Output of a DFT surrogate (not calculations)

We ran ML-r2SCAN+rVV10 with HSE06 band edges on monoclinic HfZrO4(001) [ferroelectric hafnia (100)] covered by tetragonal Pd4Se(001) (remark: this method failed a lab check) and found that its electron barrier is 1.92 eV. When cubic Cs3SbTe4 (space group I-43m) is calculated with ML-r²SCAN, the hole mass is 1.66 m_e. When tetragonal CoBaCl4 (space group I4_1/amd) is calculated with ML-r2SCAN+U+rVV10 and HSE06, the static dielectric constant is 5.82. When an amorphous SiO2/HfO2 stack with an oxide layer whose cations are 50% lanthanum and 50% samarium is calculated with ML-r²SCAN (remark: a learned potential made the glass; this method failed a lab check; the HfO2 is largely crystalline), the threshold shift is -0.580 V. We ran ML-r2SCAN+rVV10 with HSE06 band edges on a cubic Sc2O3(110)/monoclinic Nb2O5(001) heterostructure, lattice match 2 and found that its valence offset (film less substrate) is 0.22 eV. We ran ML-r²SCAN on monoclinic PtSi2O6 (space group Cm) and found that its formation energy is -2.10 eV/atom. We ran ML-HSE on triclinic C6K5O4N3 (space group P-1) and found that its predicted band gap is 4.96 eV. We ran ML-HSE06 + spin-orbit coupling on the MgS/Al0.1875Ga0.8125As heterojunction on a (001) ZnSe substrate (remark: this method failed a lab check) and found that its electron barrier from the first layer into the second is -0.36 eV. When monoclinic Ti2Pr6O5S8 (space group P2_1/m) is calculated with ML-HSE, the electronic permittivity is 6.10. We ran ML-r2SCAN+rVV10 on the orthorhombic Sr2PdO3(001)/cubic BaS(100) interface (remark: this method failed a lab check) and found that its work of separation is 0.56 J/m². When the (1 1 0) facet of cubic PtHf3C (space group Pm-3m) is calculated with ML-r²SCAN, the work function is 2.91 eV. When Bi2ThO4Cl2 (space group I4/mmm) is calculated with ML-r²SCAN, the electronic permittivity by r2SCAN is 5.27. We ran an ML model of a dielectric-dependent hybrid + spin-orbit coupling on the LaLuO3/KTa0.75Nb0.25O3 heterojunction on a (001) LaInO3 substrate (remark: this method failed a lab check) and found that its hole barrier from the first layer into the second is 0.12 eV. When triclinic C14H8Mn2WN12 (space group P-1) is calculated with ML-HSE, the predicted band gap is 2.64 eV. When the (1 0 0) facet of orthorhombic Y6Cu2SiPd3 (space group Pca2_1) is calculated with ML-r²SCAN, the surface energy is 1.20 J/m2. When the (0 1 0) facet of orthorhombic copper(I) dicyanamide (space group Cmcm) (from the bulk band edges) is calculated with ML-HSE, the ionization potential is 6.64 eV. When a Bi_Se center in rhombohedral Sb2Te2Se (space group R-3m) is calculated with ML-DD-RSH-CAM (remark: further charges may be stable), the transition level above valence band (+1/0) is 0.05 eV. When orthorhombic Pb3Ag8Rb4O12 (space group Pca2_1) is calculated with ML-HSE, the electronic permittivity is 4.67. When F-43m GaN(100) on I-4 Cu2ZnSnS4(100) is calculated with ML-r2SCAN+rVV10 with HSE06 band edges, the valence offset (film less substrate) is -1.53 eV. We ran ML-r2SCAN+rVV10 with HSE06 band edges on Zr-terminated SrZrO3(101) (orthorhombic perovskite structure) with a Sb(0001) overlayer and found that its electron barrier is 2.84 eV. We ran ML-r²SCAN on trigonal thorium(IV) sulfide (space group P-3m1) and found that its electronic permittivity by r2SCAN is 5.50. When Pt3Zn on SiGe(001) is calculated with ML-r²SCAN, the interface energy is -1.29 J/m². When Sc3TaV2InC3 (space group P63/mmc) is calculated with ML-r²SCAN, the bulk modulus is 140 GPa. When Pd5AuIn3 (space group P63/mcm) is calculated with ML-r²SCAN, the formation energy is -0.49 eV/atom. When hexagonal PaSb (space group P6_3/mmc) is calculated with ML-r²SCAN, the shear modulus is 38.5 GPa. We ran ML-r2SCAN+rVV10 with HSE06 band edges on Pm-3m TmIn3(111) on I-42d CuBSe2(110) (remark: this method failed a lab check; 4f levels left out) and found that its electron barrier is 1.36 eV. We ran ML-r2SCAN+rVV10 on the (1 1 0) facet of monoclinic Cs3Ge2 (space group C2/c) and found that its work function is 1.60 eV. When the (11-21) facet of hexagonal Ga3Pd2Ca (space group P6/mmm) is calculated with ML-r²SCAN, the work function is 4.03 eV. We ran ML-r2SCAN with HSE06 band edges on the Si(001)–Ti2N interface (remark: this method failed a lab check) and found that its electron barrier is 0.42 eV. When monoclinic IrSc3S6 (space group P2_1/m) is calculated with ML-r2SCAN+rVV10, the hole mass is 1.03 m_e. We ran ML-r²SCAN on a-Ga0.55Ta0.45O1.95 (remark: a learned potential made the glass) and found that its static dielectric constant is 13.3. When Pb(111) on NaCl(110) (rock salt structure) is calculated with ML-r2SCAN+rVV10 with HSE06 band edges, the electron barrier is 2.75 eV.